## Cs2Hg3SnAs4 [No. 187]
ML-r2SCAN+rVV10 results
B0: 33.2 GPa

## amorphous Sb3Al92As5
ML-r2SCAN+rVV10 results
remark: a learned potential made the glass
formation energy per atom (E_form): 0.01 eV/atom

## Ga7Ge31Te32Se30 glass
ML-r2SCAN+rVV10 results
remark: a learned potential made the glass
Young's modulus of elasticity: 23.4 GPa

## Tl-doped Mo at 900 K
ML-DFT-r2SCAN results
segregation free energy at grain boundaries (ΔF_seg): -1.31 eV

## Zr3O3N2 [No. 8]
ML-DFT-HSE06 results
clamped-ion dielectric permittivity ε(∞): 5.06

## ScGaTe2Se [No. 14]
ML-r2SCAN+rVV10 results
me*: 0.79 m₀

## La3UO6 [P21/c]
ML-DFT-r2SCAN results
effective hole mass: 10.0 m₀

## rhombohedral boron subnitride B13N2, B and N on each other's sites, charge: 0
ML-DFT-r2SCAN results
formation energy of a close antisite pair: 1.83 eV

## Ga0.0625Al0.9375P/Cd0.4375Zn0.5625S heterojunction, strained to GaAs0.75P0.25 (110)
ML-HSE06+SOC results
remark: this method failed a lab check
VBO (Al0.9375Ga0.0625P − Zn0.5625Cd0.4375S): 0.76 eV

## CsBaBi [No. 62]
ML-DFT-HSE06 results
estimated VBM–CBM gap: 1.38 eV

## Ga2AlP3 [No. 119]
ML-DFT-r2SCAN results
κL (avg., isotopically pure, 300 K, r2SCAN-BTE): 54 W/m-K

## V3(PSe4)2 [No. 14]
ML-r2SCAN+U results
me*: 2.21 m₀

## Ca2Ni6As3 [No. 18]
ML-DFT-r2SCAN results
estimated VBM–CBM gap: 0.00 eV

## hexagonal Tb(0001) deposited on orthorhombic KNbO3(010)
ML-r2SCAN+rVV10 results
remark: this method failed a lab check
interfacial work of separation: 2.58 J/m²

## GeS monolayer contacted by Rh(100)
ML-r2SCAN+rVV10 with HSE06 band edges results
remark: this method failed a lab check
n-type Schottky barrier: 0.76 eV

## LaIr2 on top of InP(001)
ML-r2SCAN with HSE06 band edges results
remark: this method failed a lab check
n-type Schottky barrier: 0.14 eV

## Sr5VP6O22 [No. 166], O vacancy hopping, ion charge: -2, path: the easiest
ML-r2SCAN on a learned potential's paths results
migration energy barrier: 0.57 eV

## Mg4Ni2BiSbPd6 [No. 2], (1-11) face
ML-DFT-r2SCAN results
WF: 4.23 eV

## Ag2BeSnS4 [No. 121]
ML-r2SCAN+rVV10 results
εs: 9.4

## CdAlSbSe [No. 160]
ML-r2SCAN+rVV10 results
κL (avg., isotopically pure, 300 K, r2SCAN-BTE): 8.8 W/m-K

## (La2O3)0.51(Sc2O3)0.32(Al2O3)0.17 glass
ML-DFT-r2SCAN results
remark: a learned potential made the glass
εs: 21.6

## Ga-doped W at 500 K
ML-DFT-r2SCAN results
segregation free energy at grain boundaries (ΔF_seg): -1.01 eV

## ScTi2Ru3 [No. 123], (001) face
ML-DFT-r2SCAN results
WF: 2.85 eV

## amorphous Si80Ga12Ti8 oxide
ML-r2SCAN+rVV10 results
remark: a learned potential made the glass
Young's modulus of elasticity: 63 GPa